# Machine-learning estimates

When Ba3SrLiTa2TcO12 in P-1, #2 (temp. 300 K) is calculated with ML-DFT-r2SCAN, the monoisotopic lattice thermal conductivity is 2.40 W/m-K. When vacancy-mediated lutetium self-diffusion in lutetium hafnate (Lu2Hf2O7) in Fd-3m, #227 (ion charge: 3, path: the easiest) is calculated with ML-r2SCAN on a learned potential's paths, the migration barrier is 2.31 eV. When tin ditelluride (SnTe2) in C2, #5 (temperature: 300) is calculated with ML-DFT-r2SCAN, the isotopically pure average lattice thermal conductivity at 300 K (r2SCAN, BTE) is 0.58 W/m-K. We ran an ML model of a dielectric-dependent hybrid with spin–orbit coupling on SrZr0.5Hf0.5O3/LaScO3 on Ba0.5Pb0.5TiO3(001) (remark: this method failed a lab check) and found that its valence band offset of SrZr0.5Hf0.5O3 with respect to LaScO3 is -0.55 eV. We ran ML-r2SCAN+rVV10 on an As23Te2Se24Br23(1 0 0) slab in P1, #1 and found that its surface energy σ is 0.20 J/m². When HfAlSnMoW4 in Cm, #8 is calculated with ML-DFT-r2SCAN (remark: without LO-TO splitting), the maximum zone-center phonon frequency (no LO-TO splitting) is 328 cm-1. We ran ML-r2SCAN+rVV10 on amorphous La57Si43 oxide (remark: a learned potential made the glass) and found that its density is 4.95 g/cm3. We ran ML-HSE06, on the structure from r2SCAN+U on Tm2MoO6 in C2/c, #15 and found that its high-frequency dielectric constant is 4.23.